Surrogate-model predictions

formula  case  method  remark  transition level above valence band (+1/0) [eV]
cubic cadmium telluride  H interstitial adjacent to the vanadium interstitial  ML-HSE06  shallow levels aren't counted  0.88